Surrogate-model predictions

Calculations on O on N's site next to interstitial vanadium (V, which isn't a vacancy) in β-Si3N4 (P63/m) with ML-HSE06 yield an E_bind (energy released on pairing) for O(N)^{-1} + vanadium(i)^{-1} → (O(N)–vanadium(i))^{-2} of 2.08 eV.
With estimated HSE06, we obtain for the complex formed by a substitutional Fe impurity at the Al site and a substitutional Ni impurity at the Al site in AlN (remark: shallow levels aren't counted) a (−1/−2) thermodynamic transition level above the valence band edge of 3.87 eV.